| compound | functional | remark | Young's modulus [GPa] |
|---|---|---|---|
| amorphous Cu–Ga alloy (65 at.% Cu and 35 at.% Ga) | ML-r²SCAN | a learned potential made the glass; the modulus is about 15% above a fully relaxed glass's | 87 |
| a-ZrLaSiOx (Zr:La:Si = 62:28:10) | ML-r2SCAN+rVV10 | a learned potential made the glass | 111 |
| a-Ga–Se–S (10 at.% Ga, 82 at.% Se and 8 at.% S) | ML-r2SCAN+rVV10 | a learned potential made the glass | 14.5 |
| amorphous Ta–Zr–B alloy (59 at.% Ta, 14 at.% Zr and 27 at.% B) | ML-r²SCAN | a learned potential made the glass; the modulus is about 15% above a fully relaxed glass's | 179 |
| a-Si:H (49 at.% H, ρ = 1.435 g/cm³) | ML-r2SCAN+rVV10 | a learned potential made the glass | 29.3 |
| amorphous Si54Nb46 | ML-r²SCAN | a learned potential made the glass; the modulus is about 15% above a fully relaxed glass's | 180 |
| a-Ge–B–N (33 at.% Ge, 58 at.% B and 9 at.% N, ρ = 2.118 g/cm³) | ML-r2SCAN+rVV10 | a learned potential made the glass | 144 |
| amorphous Co–Si–B alloy (87 at.% Co, 8 at.% Si and 5 at.% B) | ML-r²SCAN | a learned potential made the glass; the modulus is about 15% above a fully relaxed glass's | 161 |
| amorphous Hf96Zr4 oxynitride with 33% N | ML-r2SCAN+rVV10 | a learned potential made the glass | 164 |
| a-Bi–C–N–H (55 at.% Bi, 16 at.% C, 14 at.% N and 15 at.% H, ρ = 2.253 g/cm³) | ML-r2SCAN+rVV10 | a learned potential made the glass | 49.9 |
| amorphous Fe–W–B–P alloy (68 at.% Fe, 9 at.% W, 5 at.% B and 18 at.% P) | ML-r²SCAN | a learned potential made the glass; the modulus is about 15% above a fully relaxed glass's | 156 |
| amorphous Ge11Te82Si7 | ML-r2SCAN+rVV10 | a learned potential made the glass | 18.8 |